Surrogate-model predictions

Q: What does ML-predicted r²SCAN+rVV10 give for the Fd-3m LaNi2(110)/Pm-3n Nb3Au(100) interface?
A: The work of separation per unit area is 3.4 J m-2.

Task: estimate the ML-predicted r²SCAN+rVV10 result for the P4/nmm ZrSiS(001)/P42/nmc HfO2(001) interface (remark: this method failed a lab check: work of separation).
Answer: work of separation per unit area 1.8 J m-2

Q: What does ML-predicted r²SCAN+rVV10 give for the I41/amd Sn(110)/I4/mcm Hf2Si(101) interface?
A: The work of separation per unit area is 2.7 J m-2.

Q: What does ML-predicted r²SCAN+rVV10 give for the CuAu(101)/MnP-structured NiGe(011) interface (remark: this method has passed no lab check, and failed one on pairs that react)?
A: The interface separation energy is 2.1 J m-2.

Task: estimate the ML-predicted r²SCAN+rVV10 result for the Pm-3m TmTl(100)/Cmcm SrSn(010) interface.
Answer: work of separation per unit area 1.3 J m-2

Task: estimate the ML-predicted r²SCAN+rVV10 result for Pnma BiCuS2(100) on Pnma MoO3(100).
Answer: work of separation per unit area 0.4 J m-2

Q: What does ML-predicted r²SCAN+rVV10 give for the P63/mmc Na3As(10-10)/P-6m2 GaSe(0001) interface?
A: The work of separation per unit area is 0.3 J m-2.

Q: What does ML-predicted r²SCAN+rVV10 give for the Pm-3n Mo3Ge(100)/Im-3m Li(100) interface?
A: The work of separation per unit area is 2.2 J m-2.

Q: What does ML-predicted r²SCAN+rVV10 give for the P63/mmc MnAs(10-10)/I4/m Hf5Te4(110) interface?
A: The work of separation per unit area is 1 J m-2.

Q: What does ML-predicted r²SCAN+rVV10 give for the Ag(001)/VSi-ended A15-structured V3Si(001) interface (remark: this method has passed no lab check, and failed one on pairs that react)?
A: The interface separation energy is 2.6 J m-2.

Q: What does ML-predicted r²SCAN+rVV10 give for the I4/mcm BaTe2(112)/Pnma SnS(100) interface?
A: The work of separation per unit area is 0.4 J m-2.

Q: What does ML-predicted r²SCAN+rVV10 give for the Fd-3m Si(111)/P-1 Bi4O7(010) interface?
A: The work of separation per unit area is 2.2 J m-2.

Q: What does ML-predicted r²SCAN+rVV10 give for the I4/mcm Zr2Ni(101)/P63/mmc Ti(10-10) interface?
A: The work of separation per unit area is 3.8 J m-2.

Q: What does ML-predicted r²SCAN+rVV10 give for the Amm2 BaTiO3(100)/Pnma Sb2Se3(100) interface?
A: The work of separation per unit area is 0.5 J m-2.

Task: estimate the ML-predicted r²SCAN+rVV10 result for R-3m AgScO2(0001) on P3221 SiO2(10-10).
Answer: work of separation per unit area 1.5 J m-2

Task: estimate the ML-predicted r²SCAN+rVV10 result for the P-421c Pd4S(100)/Cmcm YGe(001) interface.
Answer: work of separation per unit area 3.4 J m-2

Q: What does ML-predicted r²SCAN+rVV10 give for P63mc ZnS(10-10) [4H polytype] on Cmc21 BaZnF4(010)?
A: The work of separation per unit area is 0.5 J m-2.

Task: estimate the ML-predicted r²SCAN+rVV10 result for the Pm-3m NiAl(111)/P4/mbm YB4(100) interface.
Answer: work of separation per unit area 3.2 J m-2

Q: What does ML-predicted r²SCAN+rVV10 give for R-3m HgIn(10-14) on Pnma Co2Si(101)?
A: The work of separation per unit area is 2.3 J m-2.

Q: What does ML-predicted r²SCAN+rVV10 give for the CuZn(110)/scheelite-structured PbWO4(001) interface (remark: this method failed a lab check: a work of adhesion's change between two substrates)?
A: The interface separation energy is 0.5 J m-2.

Task: estimate the ML-predicted r²SCAN+rVV10 result for the P21212 Pd7Se4(110)/I4/mmm Pt2Si(112) interface.
Answer: work of separation per unit area 2.4 J m-2

Task: estimate the ML-predicted r²SCAN+rVV10 result for Pd(001) on In2O3(11−20) (corundum structure) (remark: this method failed a lab check: a work of adhesion's change between two substrates).
Answer: interface separation energy 1.6 J m-2

Task: estimate the ML-predicted r²SCAN+rVV10 result for the Fd-3m MgCu2(110)/Fm-3m NaCl(110) interface (remark: this method failed a lab check: work of separation).
Answer: work of separation per unit area 0.6 J m-2

Task: estimate the ML-predicted r²SCAN+rVV10 result for the Pnma SrTa2O6(001)/Pm-3m SrTiO3(110) interface.
Answer: work of separation per unit area 2.2 J m-2

Q: What does ML-predicted r²SCAN+rVV10 give for the P6/mmm ZrB2(10-11)/R-3 CaSnO3(0001) interface (remark: this method failed a lab check: work of separation)?
A: The work of separation per unit area is 0.8 J m-2.

Task: estimate the ML-predicted r²SCAN+rVV10 result for the Pm-3m LuMg(111)/Pnma GeSe(100) interface (remark: this method failed a lab check: work of separation).
Answer: work of separation per unit area 2.7 J m-2

Task: estimate the ML-predicted r²SCAN+rVV10 result for the Pnma Co2Si(100)/R-3m CdCN2(01-12) interface (remark: this method failed a lab check: work of separation).
Answer: work of separation per unit area 1.9 J m-2

Q: What does ML-predicted r²SCAN+rVV10 give for P6/mmm AlB2(10-12) on Fm-3m HoN(100) (remark: this method failed a lab check: work of separation)?
A: The work of separation per unit area is 1.9 J m-2.

Q: What does ML-predicted r²SCAN+rVV10 give for the Ccce AuSn4(001)/C2/m NbAs2(20-1) interface?
A: The work of separation per unit area is 1.3 J m-2.

Q: What does ML-predicted r²SCAN+rVV10 give for P63/mmc V2AlC(0001) on P-6m2 WN(0001)?
A: The work of separation per unit area is 7.4 J m-2.

Task: estimate the ML-predicted r²SCAN+rVV10 result for the P-6m2 LiPd(10-10)/Pa-3 CoS2(100) interface.
Answer: work of separation per unit area 2 J m-2

Q: What does ML-predicted r²SCAN+rVV10 give for the F-43m BP(110)/F-43m AlSb(110) interface?
A: The work of separation per unit area is 1.5 J m-2.